ML-r2SCAN meta-GGA predicts that Sc12Pd2RuRh8Pb3 in P-62m has an inverse volume compressibility of 123 GPa. ML-r2SCAN meta-GGA predicts that RhFeHf2Sb2 in Ibam has an energy of formation including the spin-orbit interaction of -0.56 eV atom⁻¹. ML-r²SCAN+rVV10 shifted to the HSE06 gap predicts that CsYZn2Cl8 in R-3 has a direct contribution to the absorption coefficient at 589 nm of 0.0 per μm. ML-r²SCAN + spin-orbit coupling gives zinc silicon diarsenide in I-42d a VB spin-splitting coefficient α of 0.1877 eV Å. ML-r²SCAN+rVV10 gives AgCu3Sr2As2P2 in C2/m a cohesive energy including spin-orbit coupling of 3.86 eV atom⁻¹. ML-r²SCAN shifted to the HSE06 gap predicts that Ti2Al2CaO8 in P-3 has a birefringence Δn at 589 nm of 0.042. ML-r2SCAN meta-GGA gives Ba2Ge5Si in I4mm an energy of formation including the spin-orbit interaction of -0.39 eV atom⁻¹. ML-r2SCAN meta-GGA predicts that Rh2Ag2Sn in P4/nmm has an unscreened Drude plasma energy of 4.57 eV. ML-r²SCAN+rVV10 gives ScAg2SbO5 in I4/mmm a highest Γ-point LO phonon wavenumber of 789 1/cm. ML-r2SCAN meta-GGA gives CaCdInSiAs in P3m1 a net spin moment of 0.000 μB per atom. ML-r2SCAN meta-GGA gives Al4SrGe4 in I4/m a worst-axis resistivity scaling figure of merit ρ_0 × λ of 52 ×10⁻¹⁶ Ω m². ML-HSE06 + spin-orbit coupling predicts that the interface of InAlP (56.25% In) with SiGe (28.125% Ge), strained to In0.25Al0.75As (001) has an estimated bandgap of In0.5625Al0.4375P of 2.03 eV. ML-r2SCAN meta-GGA predicts that Co4GaPaMgB in Pmma has a cohesive energy per atom of 4.75 eV atom⁻¹. ML-r2SCAN meta-GGA predicts that Zr2Ge in Cmcm has an unscreened Drude plasma energy of 3.21 eV. ML-r2SCAN meta-GGA predicts that Li5SbS4Br2 in Amm2 has a cohesive energy per atom of 3.30 eV atom⁻¹. ML-r²SCAN+rVV10 with HSE06 band edges predicts that CaCd2Sb2 (0001) deposited on NbBO4 (110) has a conduction-band edge of CaCd2Sb2 above that of NbBO4 of 0.49 eV. ML-r²SCAN+rVV10 gives Cu2BeSnTe4 in I-4 a Debye characteristic temperature from the first moment of the phonon spectrum of 304 K. ML-r²SCAN+U gives Ni2K3SbO6 in P6_3/mcm a DOS effective mass m_d* of the conduction band of 0.46 m_0. ML-HSE06 hybrid DFT predicts that Ag2FeKCl6 in R-3m has an estimated smallest direct gap of 2.18 eV. ML-r²SCAN+U gives SnFeNb4O12 in P2/m a lattice vibrational free energy at 600 K of -51 meV atom⁻¹. ML-r2SCAN meta-GGA gives AcPrMoO6 in P312 (remark: 4f levels left out) a r²SCAN bandgap excluding SOC of 2.82 eV. ML-r2SCAN meta-GGA gives Hf2CoSbAsRh in I4/m a lattice vibrational free energy at 298 K of -23 meV atom⁻¹. ML-r2SCAN meta-GGA predicts that InZr4AsN2 in P-6m2 has a minimum unscreened plasma frequency of 2.44 eV. ML-r2SCAN meta-GGA predicts that Ca4Mg2Cr4Ge3Pd3Ru4 in I4/mmm has a real part of the relative permittivity at 633 nm of 0.8.